Estimates for ideal, clean interfaces

1. P4₂/mnm Ti₂N(110)/P6/mmm YbSi₂(112̄0) stack: ML-estimated r2SCAN+rVV10 work per unit area to separate the interface into two free surfaces 3.26 J/m^2